None of the values below was calculated or measured; each is a machine-learned estimate of what the named method would yield. Some random noise has been added.

The ML-r2SCAN+rVV10 value of the interfacial work of separation for Au(111) bonded to BaWO4(001) with 1/3 ML of carbon in between (remark: this method failed a lab check: a work of adhesion's change between two substrates) is about 0.6 J/m2.
If ML-r²SCAN is used for aluminum at a site normally held by Si in the interfacial region of TaS2 (relaxed from COD 9007815)/Si(100) (remark: an idealized interface), the resulting dopant segregation energy (positive if the dopant prefers the semiconductor interior to every interface site) is -1.8 eV.
We consider Sb2O3(100) covered first with nitrogen at an areal density of 2.3 nm^-2 and then with Cu(001) (remark: this method failed a lab check: a work of adhesion's change between two substrates), for which the ML-r2SCAN+rVV10 relaxed separation work is 0.6 J/m2.
The best-site segregation energy (interface minus semiconductor interior) obtained with ML-r²SCAN for interstitial palladium placed at the TaB2-on-Si(110) interface (remark: an idealized interface) is -1.80 eV.
The short answer is that the ML-r²SCAN interfacial work of separation for an overlayer of Ag(111) on rock salt-type TaN(001) with chromium at a coverage of 0.56 ML at the buried interface (remark: not checked against measurements) is 2.59 J/m2.
The entry for a defect pair of Ru at an interstitial site and Mn at an interstitial site (Ru<sub>i</sub>–Mn<sub>i</sub>) in 2H-tungsten diselenide (P6<sub>3</sub>/mmc, no. 194) records the ML-HSE06 binding energy E<sub>b</sub> for neutral pair from neutral constituents (positive means attraction) as 1.3 eV.
The pairing energy (> 0 is attractive) for neutral defects for the W_{Ge}–W_{Ge} complex in diamond-cubic germanium (Fd-3m), according to ML-HSE06, is 1.3 eV.
We consider arsenic substituting for Si at the junction of Be5Au and Si(110) (remark: an idealized interface), for which the ML-r²SCAN segregation energy per atom (most stable interface position minus a position inside the semiconductor) is -1.10 eV.
Applied to the Cr/Si(100) heterointerface hosting substitutional tellurium (remark: an idealized interface), ML-r²SCAN gives the segregation energy (energy change on moving the dopant from inside the semiconductor to its most stable interface site) as -1.27 eV.
The ML-HSE06 data give the pairing energy (neutral defects, positive means attraction) for the Au(La)-Mg(La) complex in rhombohedral LaAlO3 as about -0.3 eV.
[ML-r²SCAN] The solute segregation energy (energy with the dopant at its preferred interface site less that with it in the semiconductor) for substitutional tin on the Ge site located at the Ge(111)/Zr5Ge3 boundary (remark: an idealized interface) is about -0.1 eV.
System: selenium substituting for Si at the interface of a-Sc2O3 on Si3Ge(001) (remark: an idealized interface; a learned potential made the glass); functional: ML-r²SCAN; segregation energy per atom (most stable interface position minus a position inside the semiconductor): -1.4 eV.
ML-HSE06 puts the binding energy of the complex for neutral pair from neutral constituents (energy released on pairing) for a pair made of gallium-site silver and gallium-site indium in wurtzite gallium(III) nitride at 0.2 eV.
Here the segregation energy (negative when the best interface site is more stable than a site inside the semiconductor) for the sulfur interstitial at the junction of Os (hcp) and Ge(110) (remark: an idealized interface) is given by ML-r²SCAN as -1.9 eV.
Within the ML-r²SCAN approximation, the dopant segregation energy for the N_i defect placed at the LaSe (relaxed from COD 1539378)-on-SiGe(100) interface (remark: an idealized interface) takes the value -2.3 eV.
The ML-r²SCAN data give the relaxed interfacial work of separation for the Co(0001)/ZrSiO4(100) interface with carbon at an areal density of 7.6 nm^-2 (remark: not checked against measurements) as about 0.56 J/m2.
Applied to a single zinc interstitial at the interface between a-CaO and Si(100) (remark: an idealized interface; a learned potential made the glass), ML-r²SCAN gives the segregation energy (final minus initial energy as the dopant leaves the semiconductor interior for the best interface site) as -3.1 eV.
In the case of Br on O's site next to interstitial Ti in HfSiO4 (I41/amd), the pairing energy for neutral pair from neutral constituents (> 0 is attractive) from ML-HSE06 is -0.79 eV.
